Surrogate-model predictions

F-43m titanium cobalt antimonide (110) with a P6_3/mmc technetium (10-10) overlayer by surrogate r2SCAN+rVV10 (remark: this method failed a lab check: work of separation) → separation work 3.54 J m-2
C2/m calcium orthovanadate (11-2) with an I4/mmm hafnium dihydride (101) overlayer by surrogate r2SCAN+rVV10 (remark: this method failed a lab check: work of separation) → separation work 1.34 J m-2